{"formula": "Na(NH3)2Br", "sg": "#15", "xc": "ML-r²SCAN+rVV10 shifted to the HSE06 gap", "589 nm absorption coefficient due to k-conserving transitions [per μm]": 0}
{"formula": "YZnO3", "sg": "#146", "xc": "ML-r²SCAN shifted to the HSE06 gap", "589 nm absorption coefficient due to k-conserving transitions [per μm]": 5}